Estimates, from a fitted model

For each compound: ML-estimated band gap energy [electron volts]; ML-estimated highest phonon frequency [meV]; ML-estimated bulk modulus [GPa]; ML-estimated volume per atom [Å³]; ML-estimated thermal conductivity λ [W/mK]
Ag1 Cs1 O4 W1: 3.51 120 33.1 19.48 0.75
Ga2B(PO4)3: 6.95 170 48.7 12.00 3.30
KTi0.05Mo1.95O6: 2.08 120 38.2 15.41 2.30
Gd1 In3 O6: 3.29 79 163 13.48 6.5
Li6PSe0.1S4.9I: 3.37 73 29.0 20.1 1.35
Co3 K6 Na3 S9 Sb1: 1.78 50 24.4 25.7 0.97
ZnCdSiSe4: 2.66 52 44.8 24.7 1.41
SmAs0.2P0.8O4 [I41/amd]: 6.85 130 138 12.51 4.96
Hg3 Rb2 Se4: 1.95 27 23.2 30.2 0.376
Ca2 Mo1 O6 Sr1: 2.84 96 115 13.49 2.29
Ga6 Se7: 2.10 37 37.7 24.4 8.3
Bi0.37Sb1.63Te3: 0.18 20 39.0 32.2 1.17
Ag1 In1 Se8 Te2: 1.33 30 27.8 26.9 0.63
Cl3 H2 O9 Rb1: 7.87 210 15.4 14.56 1.15
B1 Er3 O3 Se3: 2.12 140 77 18.34 1.97
Be1.9Zn0.1GeSe4: 2.18 67 56 20.7 5.1
Cl1 I3 Pt3 S1 [#11]: 1.36 54 29.6 27.4 1.60
K1 S3 Sc1 Sn1: 1.74 42 40.0 24.3 1.19
Mn3N2O6: 3.10 140 65 11.94 2.55
Cl2 Co1 O6: 4.61 150 23.1 14.03 2.28
Ba0.3Ca0.7TiO3: 3.39 95 155 11.79 3.26
Eu1 Mn2 N2: 0.75 67 109 13.42 6.4
La2.91Eu0.09AgSnS7: 2.38 48 60 23.5 0.85
GaAs0.27P0.73: 2.12 46 82 20.9 25.4